Estimates, from a fitted model

Columns: ML-estimated band gap [eV]; ML-estimated optical dielectric constant; ML-estimated thermal conductivity [W/m·K]; ML-estimated microhardness [HV]
Ba2CuCl2O2: 2.08 4.4 2.6 292
C28H18S1.5N0.5O2 (P2_1/c): 1.75 3.7 3.7 224
Mn(BeSb)2: 0.80 13 10 458
Y1.7Gd0.3CN2O2: 4.58 3.9 5.1 626
Cu2Si0.4P0.6S3: 2.47 7.3 1.6 430
Tl2GaCrS4: 1.63 7.1 0.73 160
Sc2Zn0.2Cd0.8S4 (Fd-3m): 2.23 5.9 3.1 367
Ba2Mn3Cu6Ge3O14: 2.43 4.2 1.6 497
RbIn2Ga6Ge2N11: 2.66 5.0 8 1275
Pr2GeO4(RuN2): 1.30 6.0 3.7 988
Al0.864Cr0.136P: 1.67 9 5.1 596
NdAg2O3: 1.46 6.3 1.8 431
BaYb2Te4: 1.27 8 0.9 168
Gd3Mg0.46Ca0.04SiS7: 2.82 6.3 1.1 417
CdAs1.6Sb0.4: 0.81 13 1.8 284
Al4BaSe6.86Te0.14: 3.27 5.3 0.70 311
F2: 6.13 2.2 2.3 53
Li2TeRuO6: 1.55 4.7 4.2 776
HfSe1.4Te0.6 (P6_3/mmc): 0.57 10 2.7 173
In0.03Ga0.97As: 1.36 11 20 662
Tl0.2Rb1.8PdI6: 1.07 6.3 0.54 62
KYbS4: 1.93 5.3 1.6 222
Na3NbTe2S2: 1.96 5.1 0.9 124
BaNi0.04Cu1.96GeO4: 2.41 3.9 1.6 494